Rough figures, taken from calculations and perturbed at random

At the approximate HSE06 level, In on Ga's site next to Zn on Ga's site in wurtzite GaN (P63mc) shows a complex binding energy (positive if bound) for neutral pair from neutral constituents of 0.05 eV.
According to approximate HSE06, the silicon–oxygen complex (Si_Ge–O_i) in diamond-cubic Ge (Fd-3m, cubic) has a complex binding energy (positive if bound) for Fermi level at the conduction band minimum of 0.94 eV.
At the approximate HSE06 level, silicon substituting for aluminum (Si_Al) in sapphire (Al2O3) (remark: some electrons of Si_Al(-2) may be the host's own; some electrons of Si_Al(-3) may be the host's own) shows a trap level Et − Ev (3-/2-) of 7.6 eV.
According to approximate HSE06, the germanium–sodium complex (Ge_Si–Na_i) in diamond cubic Si has a complex binding energy (positive if bound) for Fermi level at the valence band maximum of -0.04 eV.
At the approximate r2SCAN level, diffusion of silicon-site oxygen via silicon vacancies in hexagonal SiC (P63mc, hexagonal) (4H, charge state 0, unpaired electrons: 2) (remark: In r2SCAN the search met a form with two or more host atoms on other elements' sites, 5.6 eV under the path's top; The r2SCAN search in 96 sites also met a path whose top is at only about 6.6 eV; If the spin changes on the way, to 0 unpaired electrons, the barrier in r2SCAN could be as low as 5.44 eV; If the spin changes on the way, to 0 unpaired electrons, the barrier in HSE06 could be as low as 5.82 eV, or lower if opposite spins part; In r2SCAN, in the smaller cell, this record's own spin lies at only 6.23 eV at the highest saddle of the path with 0 unpaired electrons) shows a migration energy in the (0 0 1) plane of 7.4 eV.
At the approximate HSE06 level, P on Si's site next to a vacancy of O in α-quartz SiO2 (P3221) (remark: P_Si–v_O(+3) may not be converged) shows a complex binding energy (positive if bound) for (P_Si-V_O)³⁺ formed from P_Si⁺ + V_O²⁺ of -2.22 eV.
At the approximate r2SCAN level, Ca migration by the interstitial mechanism in HfO2 (P21/c) (monoclinic, charge +2) shows a migration energy in the (-1 0 2) plane of 2.45 eV.
At the approximate HSE06 level, Sn on Ga's site next to a vacancy of O in InGaZnO4 (P2/m) (an ordered alloy) shows a complex binding energy (positive if bound) for neutral pair from neutral constituents of 1.13 eV.
At the approximate HSE06 level, the fluorine–zirconium complex (F_O–Zr_Y) in cubic Y2O3 shows a complex binding energy (positive if bound) for Fermi level in the middle of the gap of -0.42 eV.
At the approximate HSE06 level, the fluorine–silicon complex (F_O–Si_Ga) in β-Ga2O3 shows a complex binding energy (positive if bound) for neutral pair from neutral constituents of -0.62 eV.
According to approximate HSE06, C on N's site next to a vacancy of O in Si2N2O (Cmc21) has an acceptor ionization energy (-/0) of 2.67 eV.
According to approximate HSE06, the magnesium–tantalum complex (Mg_Zr–Ta_Zr) in monoclinic ZrO2 has a trap level Et − Ev (2-/-) of 4.79 eV.
According to approximate r2SCAN, Pt migration by the interstitial mechanism in In2O3 (Ia-3) (bixbyite, charge +2) (remark: r2SCAN's barrier changed by +0.32 eV from the smaller supercell to the larger, so it may not be converged in the cell's size) has a barrier to long-range migration in three dimensions of 1.29 eV.
According to approximate HSE06, the nitrogen–vacancy complex (N_O–V_O) in hexagonal La2O3 (P-3m1, trigonal) (remark: a level of N_O–v_O may be missing) has a complex binding energy (positive if bound) for (N_O-V_O)³⁻ formed from N_O⁻ + V_O²⁻ of 0 eV.
According to approximate HSE06, the hafnium–hafnium complex (Hf_Ge–Hf_Ge) in hexagonal GeO2 has a complex binding energy (positive if bound) for (Hf_Ge-Hf_Ge)⁺ formed from Hf_Ge⁰ + Hf_Ge⁺ of 0.44 eV.
According to approximate HSE06, the lithium–sodium complex (Li_Mg–Na_Mg) in cubic MgO (Fm-3m, cubic) has a complex binding energy (positive if bound) for (Li_Mg-Na_Mg)⁻ formed from Li_Mg⁰ + Na_Mg⁻ of 0.19 eV.
According to approximate HSE06, Be on Ga's site next to Zn on Ga's site in CuAu-I ordered InGaAs2 (P-4m2) (an ordered alloy) (remark: at or just beyond a band edge in HSE06) has a trap depth Ec − Et (2-/0) of 0.45 eV.
According to approximate HSE06, the lanthanum–sodium complex (La_Ca–Na_Ca) in fluorite CaF2 (remark: the host may rearrange around La_Ca–Na_Ca(-2)) has a trap level Et − Ev (2-/-) of 9.28 eV.
According to approximate HSE06, the magnesium–nitrogen complex (Mg_Hf–N_O) in monoclinic HfZrO4 (Pc, monoclinic) (ordered alloy structure) (remark: the host may rearrange around Mg_Hf–N_O(0); the host may rearrange around Mg_Hf(0)) has a complex binding energy (positive if bound) for neutral pair from neutral constituents of 2.55 eV.
According to approximate HSE06, the gallium–gallium complex (Ga_Sn–Ga_Sn) in tetragonal rutile SnO2 has a complex binding energy (positive if bound) for (Ga_Sn-Ga_Sn)²⁻ formed from Ga_Sn⁻ + Ga_Sn⁻ of -0.63 eV.
According to approximate HSE06, the beryllium–hydrogen complex (Be_B–H_i) in c-BN has a trap level Et − Ev (2-/0) of 5.56 eV.
At the approximate HSE06 level, K on Sn's site next to Y on Sn's site in alpha-SnO (P4/nmm) shows a complex binding energy (positive if bound) for Fermi level at the valence band maximum of 0.56 eV.
According to approximate r2SCAN, nickel interstitial migration in hexagonal MoS2 (P63/mmc, hexagonal) (bulk 2H, charge state 0) has a migration energy in the (0 0 1) plane of 0.8 eV.
At the approximate HSE06 level, the zirconium–vacancy complex (Zr_Al–V_N) in w-AlN shows a complex binding energy (positive if bound) for (Zr_Al-V_N)³⁺ formed from Zr_Al⁺ + V_N²⁺ of -0.81 eV.